crystal, theory, remark, estimated Tauc gap [eV]
amorphous Ge25Se68Zn7, ML-r2SCAN with HSE06's shift, a learned potential made the glass; this method failed a lab check, 1.65
amorphous La45Ti42Ca13 oxide, ML-r2SCAN with HSE06's shift, a learned potential made the glass; this method failed a lab check, 4.64
amorphous Ti0.56Te0.34W0.1O2.1, ML-r2SCAN with HSE06's shift, a learned potential made the glass; this method failed a lab check, 3.69
amorphous Mo59B31Ge10 oxide, ML-r2SCAN with HSE06's shift, a learned potential made the glass; this method failed a lab check, 4.09
amorphous Hf0.65Y0.35O1.825, ML-r2SCAN with HSE06's shift, a learned potential made the glass; this method failed a lab check, 5.49
amorphous Co13Ge36Se27Ta24, ML-r2SCAN with HSE06's shift, a learned potential made the glass; this method failed a lab check, 1.86
amorphous Ge13Sb35Se42Si10, ML-r2SCAN with HSE06's shift, a learned potential made the glass; this method failed a lab check, 0.75
amorphous Hf0.54Al0.46OxNy (N/(N+O) = 0.27), ML-r2SCAN with HSE06's shift, a learned potential made the glass; this method failed a lab check, 4.05